Estimated by a model fitted to DFT

crystal & symmetry & case & method & result \\
\hline
zinc-blende AlAs & F-43m & complex of W replacing an Al atom and an As vacancy & ML-estimated HSE06 & binding energy at E_F = the valence band's top -0.61 eV \\
3C-SiC & - & nearest-neighbor pair of a Ti_Si substitution and a P atom occupying a C site & ML-estimated HSE06 & reaction energy gain for P_C(+1) + Ti_Si(0) → P_C–Ti_Si(+1) 0.36 eV \\
wurtzite AlN & - & manganese in place of one aluminum atom beside substitutional iron on the aluminum sublattice & ML-estimated HSE06 & binding energy (positive if they attract) (Fe_Al(0) + Mn_Al(+2) → Fe_Al–Mn_Al(+2)) -0.01 eV \\
θ-Al2O3 & - & As on Al's site next to interstitial Ni & ML-HSE06 & energy gain upon As_Al(+2) + Ni_i(+2) → As_Al–Ni_i(+4) -2.01 eV \\
β-Ga2O3 & - & substitutional Fe on the Ga site paired with one Na atom in an interstitial position at nearest-neighbour distance & estimated HSE06 & binding energy of the 0 complex 0.67 eV \\
β-Si3N4 & - & interstitial C next to interstitial H & ML-predicted HSE06 & equilibrium binding energy at mid-gap 2.13 eV \\
cubic diamond (C) & - & F_i interstitial beside silicon in place of one carbon atom & estimated HSE06 & reaction energy gain for Si_C(0) + F_i(-1) + h⁺ → Si_C–F_i(0) 0.55 eV \\
germanium & - & nearest-neighbor pair of an O_i interstitial and an O interstitial & surrogate HSE06 & binding energy (positive if they attract) (O_i(0) + O_i(0) → O_i–O_i(0)) 0.6 eV \\
wurtzite GaN & - & substitutional C on the N sublattice next to a Mn_i interstitial & estimated HSE06 & neutral complex dissociation energy 2.67 eV \\
α-quartz SiO2 & - & Mg on the Si sublattice and Se occupying one O site on neighbouring sites & ML-estimated HSE06 & binding energy for Mg_Si(+1) + Se_O(+2) → Mg_Si–Se_O(+3) 6.54 eV \\
zinc-blende GaSb & F-43m & complex of a vacant Ga site and a Cu atom at an interstitial site & ML-estimated HSE06 & binding energy for all-neutral constituents 1.47 eV \\
monoclinic HfO2 & P21/c & W replacing a Hf atom beside C replacing an O atom & ML-predicted HSE06 & binding energy in the neutral charge state 3.41 eV \\
diamond cubic Si & Fd-3m & interstitial C next to interstitial vanadium (V, which isn't a vacancy) & surrogate HSE06 & complex binding energy (C(i)′ + vanadium(i)× → (C(i)-vanadium(i))′, isolated defects minus complex) 2.24 eV \\
tetragonal SrTiO3 & I4/mcm & complex of Hf occupying one Ti site and the Cd-on-Sr substitution at nearest-neighbour separation & ML-predicted HSE06 & complex binding energy for total charge 0 -0.06 eV \\
zinc-blende GaAs & F-43m & complex of Cl in place of one As atom and O replacing an As atom & surrogate HSE06 & binding energy for all-neutral constituents 1.07 eV \\
alpha-SnO & - & extra, interstitial Cr atom beside I replacing an O atom & estimated HSE06 & complex binding energy, I_O(+1) + Cr_i(+2) → I_O–Cr_i(+3) -0.38 eV \\